Surrogate-model predictions

Formula	Theory	Work of separation [J/m²]
orthorhombic PtGe2 (110) on a trigonal TiSe2 (0001) substrate	ML-predicted r2SCAN+rVV10	0.45